Estimates only: a machine-learned model predicted what each named method would give, and no value below is a calculation or measurement. Some random noise has been added.

ML-estimated r²SCAN puts the segregation energy (best interface site versus semiconductor bulk, negative values favour pile-up) for the B-on-Si substitution at the V3Ge (relaxed from COD 1538974)/SiGe(100) interface (remark: an idealized interface) at about -0.87 eV.
Checked the ML-estimated r²SCAN interface segregation energy (referenced to the dopant inside the semiconductor, negative if the best interface site attracts it) for one Co atom in an interstitial position at the junction of NbC and Si(100) (remark: an idealized interface) and got about -2.8 eV.
Our ML-estimated r²SCAN estimate of the interface segregation energy for the HfMo2/Si(100) interface with a substitutional Al atom (remark: an idealized interface) is about -1.4 eV.
Next is Ta at an interstitial site at the junction of Pt2Si (ThH2 type) and SiGe(110) (remark: an idealized interface), where ML-estimated r²SCAN puts the segregation energy per dopant atom at about -1.92 eV.
